At the ML-r²SCAN level, WLuO4Cl (#2) shows a m_h* of 1.8 m_0. According to ML-r2SCAN+rVV10, UNp2Li5I16 (#62) has a m_h* of 10 m_0. According to ML-r²SCAN, Ga2TeF4 (P4/nmm) has a m_h* of 0.7 m_0. According to ML-r²SCAN, AgZn4AlBe3S9 (#2) has a m_h* of 1.4 m_0. At the ML-r²SCAN level, ThLi2P2 (#164) shows a m_h* of 0.8 m_0. According to ML-r2SCAN+U, Ti3Co2Te2PbO12 (#11) has a m_h* of 7 m_0. At the ML-r²SCAN level, Na2Cu3(TeO3)4·4H2O (P21/c) shows a m_h* of 17 m_0. At the ML-r²SCAN level, BaTiP2O8 (#12) shows a m_h* of 3.2 m_0. According to ML-r2SCAN+rVV10, without spin-orbit coupling, averaged at 300 K, over all directions, V5Ag8Na2Rb3K2O20 (#121) has an average hole effective mass of 1.7 m_0. At the ML-r²SCAN level, CsGaTi2O6 (Immm) shows a m_h* of 4 m_0. At the ML-r²SCAN level, Ti15CuCa16O48 (#2) shows a m_h* of 6 m_0. At the ML-r²SCAN level, YBa2S3Br (#129) shows a m_h* of 1.3 m_0. According to ML-r2SCAN+U, BaMnOsO5 (P-1) has a m_h* of 2.8 m_0. According to ML-r2SCAN+rVV10, Hg2Zn2Te3Se (C2) has a m_h* of 0.4 m_0. At the ML-r²SCAN level, Tl2SrC2O6 (#166) shows a m_h* of 2.9 m_0. According to ML-r2SCAN+rVV10, B4H34C10SN2 (#2) has a m_h* of 14 m_0.